Estimated by a model fitted to DFT

Q: What does surrogate HSE give for an interstitial beryllium atom adjacent to substitutional sodium on the hafnium site in m-HfO₂ (remark: shallow levels aren't counted)?
A: The trap level Et − Ev (2+/+) is 0.31 eV.

Task: estimate the estimated HSE result for an interstitial oxygen atom adjacent to an interstitial lithium atom in beta-Si₃N₄ (remark: shallow levels aren't counted).
Answer: trap level Et − Ev (+/-) 1.67 eV

Q: What does ML-predicted HSE give for an interstitial nitrogen atom adjacent to substitutional beryllium on the silicon site in 4H-SiC [P6₃mc, #186] (remark: shallow levels aren't counted)?
A: The trap level Et − Ev (-/2-) is 2.58 eV.

Q: What does surrogate HSE give for an indium vacancy defect adjacent to substitutional boron on the gallium site in ZnGaInO₄ [P2/m, #10] (an ordered alloy) (remark: shallow levels aren't counted)?
A: The trap level Et − Ev (0/2-) is 1.36 eV.

Task: estimate the surrogate HSE result for interstitial gallium adjacent to substitutional barium on the gallium site in beta-Ga₂O₃ [C2/m, #12] (remark: shallow levels aren't counted).
Answer: trap level Et − Ev (3+/2+) 0.26 eV

Q: What does ML-estimated HSE give for an interstitial vanadium atom adjacent to a substitutional phosphorus impurity in diamond-cubic Ge (remark: shallow levels aren't counted)?
A: The trap level Et − Ev (2+/+) is 0.26 eV.

Task: estimate the estimated HSE result for Ga on Zr's site next to K on Zr's site in monoclinic ZrO2 [P21/c] (remark: shallow levels aren't counted).
Answer: trap level Et − Ev (2-/4-) 2.37 eV

Task: estimate the estimated HSE result for a tellurium vacancy defect adjacent to substitutional niobium on the cadmium site in sphalerite-type CdTe (remark: shallow levels aren't counted).
Answer: trap level Et − Ev (2+/+) 0.92 eV

Q: What does ML-predicted HSE give for substitutional nitrogen on the oxygen site adjacent to substitutional lutetium on the zinc site in B4 ZnO (remark: shallow levels aren't counted)?
A: The trap level Et − Ev (+/0) is 0.81 eV.

Task: estimate the surrogate HSE result for Ag on In's site next to interstitial Mn in bixbyite In2O3 [Ia-3] (remark: shallow levels aren't counted).
Answer: trap level Et − Ev (+/0) 2.18 eV

Task: estimate the ML-predicted HSE result for Br on O's site next to F on O's site in theta-Al2O3 [C2/m] (remark: shallow levels aren't counted).
Answer: trap level Et − Ev (0/2-) 6.51 eV

Task: estimate the surrogate HSE result for an interstitial lithium atom adjacent to substitutional barium on the gallium site in wurtzite GaN [P6₃mc, #186] (remark: shallow levels aren't counted).
Answer: trap level Et − Ev (+/0) 0.67 eV

Q: What does surrogate HSE give for an interstitial nitrogen atom adjacent to substitutional tantalum on the gallium site in cubic GaAs (remark: shallow levels aren't counted)?
A: The trap level Et − Ev (+/0) is 0.98 eV.

Task: estimate the estimated HSE result for substitutional silicon on the boron site adjacent to a nitrogen antisite on the boron site in h-BN (remark: shallow levels aren't counted).
Answer: trap level Et − Ev (+/0) 3.1 eV

Task: estimate the ML-predicted HSE result for substitutional phosphorus on the zirconium site adjacent to substitutional magnesium on the zirconium site in zircon-type ZrSiO₄ (remark: shallow levels aren't counted).
Answer: trap level Et − Ev (3-/5-) 6.31 eV

Q: What does ML-HSE give for substitutional potassium on the scandium site adjacent to substitutional boron on the scandium site in bixbyite Sc₂O₃ (remark: shallow levels aren't counted)?
A: The trap level Et − Ev (0/-) is 1.79 eV.